Machine-learning estimates, not calculations

OsAl2(001) (I4/mmm)/CuI(100) (F-43m) by surrogate r2SCAN+rVV10 -> work of separation 1.18 J/m²
Fm-3m Au(110) on Pm-3m HfIr3(100) by surrogate r2SCAN+rVV10 -> work of separation 4.18 J/m²
LaH2(111) (Fm-3m)/NbAu2(10-10) (P6/mmm) by surrogate r2SCAN+rVV10 -> work of separation 2.33 J/m²
As(0001) (R-3m)/IrGe4(10-11) (P3_121) by surrogate r2SCAN+rVV10 -> work of separation 0.6 J/m²
Pnnm PtGe2(110) on F-43m LiAlSi(110) by surrogate r2SCAN+rVV10 (remark: this method failed a lab check: work of separation) -> work of separation 1.45 J/m²
ScNbO4(110) (P2/c)/ScAlO3(100) (Pnma) by surrogate r2SCAN+rVV10 -> work of separation 1.78 J/m²
DyH2(111) (Fm-3m)/Ti(0001) (P6_3/mmc) by surrogate r2SCAN+rVV10 -> work of separation 2.5 J/m²
Sr2Si(100) (Pnma)/ZnSiN2(010) (Pna2_1) by surrogate r2SCAN+rVV10 -> work of separation 1.73 J/m²
Bi3Se4(0001) (R-3m)/CuS(0001) (P6_3/mmc) by surrogate r2SCAN+rVV10 -> work of separation 0.57 J/m²
rhombohedral trifluoride-structured AlF3(01−12) covered by Cu(001) by surrogate r2SCAN+rVV10 (remark: this method failed a lab check: a work of adhesion's change between two substrates) -> work of separation 0.38 J/m²
HoTl(111) (Pm-3m)/AuZn(100) (Pm-3m) by surrogate r2SCAN+rVV10 -> work of separation 2.56 J/m²
ScB2(10-11) (P6/mmm)/BaBiO3(111) (C2/m) by surrogate r2SCAN+rVV10 (remark: this method failed a lab check: work of separation) -> work of separation 4.18 J/m²